Estimated by a model fitted to DFT

According to ML-estimated r2SCAN+rVV10, TiSi₂(001) (Fddd) on PdSi(101) (Pnma) has an ideal work of separation (W_sep) of 2.81 J/m^2.
At the ML-estimated r2SCAN+rVV10 level, MgGeP₂(101) (I-42d) on AgAlS₂(101) (I-42d) shows an ideal work of separation (W_sep) of 1.21 J/m^2.
According to ML-estimated r2SCAN+rVV10, W(110) (Im-3m) on BiAlO₃(11-20) (R3c) (remark: this method failed a lab check: work of separation) has an ideal work of separation (W_sep) of 3.34 J/m^2.
At the ML-estimated r2SCAN+rVV10 level, HfGe₂(001) (Cmcm) on TiC(100) (Fm-3m) shows an ideal work of separation (W_sep) of 2.27 J/m^2.
According to ML-estimated r2SCAN+rVV10, SiO₂(01-11) (P3₂21) on BiTaO₄(110) (Pnna) has an ideal work of separation (W_sep) of 1.84 J/m^2.
At the ML-estimated r2SCAN+rVV10 level, Pbca PdS2(001) on Pa-3 FeS2(100) shows an ideal work of separation (W_sep) of 0.6 J/m^2.
According to ML-estimated r2SCAN+rVV10, P63mc CdS(11-20) on I41/a ZrGeO4(001) has an ideal work of separation (W_sep) of 0.67 J/m^2.
At the ML-estimated r2SCAN+rVV10 level, GeO₂(100) (P4₂/mnm) on CuAlTe₂(110) (I-42d) shows an ideal work of separation (W_sep) of 0.87 J/m^2.
According to ML-estimated r2SCAN+rVV10, ZrPtGe(100) (Pnma) on HfGe₂(010) (Cmcm) has an ideal work of separation (W_sep) of 3.69 J/m^2.
According to ML-estimated r2SCAN+rVV10, CrB-type VB(101) covered by Re(0001) (remark: this method has passed no lab check, and failed one on pairs that react) has a separation work of 4.83 J/m^2.
According to ML-estimated r2SCAN+rVV10, TiAl₃(101) (I4/mmm) on LiPb(11-20) (R-3m) has an ideal work of separation (W_sep) of 1.6 J/m^2.
According to ML-estimated r2SCAN+rVV10, delafossite-type PtCoO₂(01−12) covered by K(110) (remark: this method has passed no lab check, and failed one on pairs that react) has a separation work of 1.22 J/m^2.
At the ML-estimated r2SCAN+rVV10 level, BaMg₂Sb₂(0001) (P-3m1) on As₂Te₃(001) (C2/m) shows an ideal work of separation (W_sep) of 0.46 J/m^2.
According to ML-estimated r2SCAN+rVV10, TmAu(110) (Pm-3m) on Pb₃O₄(100) (Pbam) (remark: this method failed a lab check: work of separation) has an ideal work of separation (W_sep) of 3.21 J/m^2.
At the ML-estimated r2SCAN+rVV10 level, Cu₃Ge(100) (Pmmn) on CrO₂(100) (P4₂/mnm) shows an ideal work of separation (W_sep) of 1.26 J/m^2.
According to ML-estimated r2SCAN+rVV10, Co₂FeGa(100) (Fm-3m) on Os(10-10) (P6₃/mmc) has an ideal work of separation (W_sep) of 5.45 J/m^2.